Estimated by a model fitted to DFT

Q: What does ML-r2SCAN give for Ni_C with a neighbouring V_C [0] in SiC (F-43m) (3C)?
A: The long-range migration barrier is 4.96 eV.